Task: estimate the ML-r²SCAN with HSE06 band edges result for Ti2Ga on ZnO(10-10) (remark: this method failed a lab check).
Answer: Schottky barrier height for electrons -0.28 eV

Task: estimate the ML-r²SCAN+rVV10 with HSE06 band edges result for the Nb₂O₅ (100) [C2/c]/CuGaS₂ (101) [I4̄2d] interface, lattice match 2.
Answer: band offset VBM(Nb₂O₅) − VBM(CuGaS₂) -3.05 eV

Task: estimate the ML-r2SCAN meta-GGA result for ZnInTeP in Cc.
Answer: static k value 12.0

Q: What does ML-r²SCAN+rVV10 give for Ag₃Rb₅O₂ in No. 55 (remark: without LO-TO splitting)?
A: The highest-frequency Γ mode without LO–TO splitting is 465 cm^-1.

Task: estimate the ML model of a learned potential result for non-crystalline Ta₀.₄₁Al₀.₃₄Mg₀.₂₁Si₀.₀₄Ox.
Answer: mass per unit volume 5.34 g cm⁻³

Task: estimate the ML-HSE06 hybrid DFT result for a Br substitutional on O (Br_O) in SiO₂ in No. 154 (remark: further charges may be stable).
Answer: E(0/1−) - E_VBM 5.51 eV

Q: What does an ML model of a dielectric-dependent hybrid+SOC give for Ba0.5Pb0.5ZrO3/Ba0.5Sr0.5HfO3 on PbSnO3(001) (remark: this method failed a lab check)?
A: The band offset VBM(Ba₀.₅Pb₀.₅ZrO₃) − VBM(Ba₀.₅Sr₀.₅HfO₃) is 1.00 eV.

Task: estimate the ML-r²SCAN+rVV10 result for the (110) surface of Mg2HgZnS4 in Pmn21.
Answer: surface energy γ 0.56 J/m^2

Q: What does ML-r²SCAN+rVV10 give for GaN (0001)A [P6₃mc] deposited on SrGa₂Te₄ (010) [Cccm] (remark: this method failed a lab check)?
A: The ideal work of separation (W_sep) is 1.10 J/m^2.

Q: What does ML-r²SCAN, quasi-harmonic to first order give for Sr6Mg23 in Fm-3m?
A: The mean linear thermal expansion coefficient at 300 K from r2SCAN is 19.8 ×10⁻⁶ K⁻¹.

Q: What does ML-r2SCAN meta-GGA give for Au₁₂Ag₂Cu₄Mg₉ in No. 160?
A: The incompressibility is 104 GPa.

Task: estimate the ML-r²SCAN with hybrid band edges result for amorphous Hf0.6B0.4O1.8 on GaN (remark: a learned potential made the glass; this method failed a lab check).
Answer: conduction-band offset ΔEc (barrier for electrons) 2.59 eV

Task: estimate the ML-r²SCAN with HSE06's shift result for non-crystalline Si-O-N (N/(N+O) = 0.31) (remark: a learned potential made the glass; this method failed a lab check).
Answer: predicted optical gap E_opt from Tauc extrapolation 5.44 eV

Task: estimate the ML-r²SCAN+rVV10 with HSE06 band edges result for MnGa (001) [P4/mmm] on BaO (100) [Fm3̄m] (remark: this method failed a lab check).
Answer: Schottky barrier height for electrons 0.35 eV

Task: estimate the ML-HSE06+SOC result for the In₀.₁₈₇₅Ga₀.₈₁₂₅As₀.₃₁₂₅P₀.₆₈₇₅/In₀.₀₆₂₅Al₀.₈₇₅Ga₀.₀₆₂₅P heterojunction, coherently strained to (001)-oriented GaP (remark: this method failed a lab check).
Answer: band offset VBM(In₀.₁₈₇₅Ga₀.₈₁₂₅As₀.₃₁₂₅P₀.₆₈₇₅) − VBM(In₀.₀₆₂₅Al₀.₈₇₅Ga₀.₀₆₂₅P) 0.82 eV

Task: estimate the ML-r2SCAN meta-GGA result for Mg3Ni4In2 in P-3m1.
Answer: incompressibility 102 GPa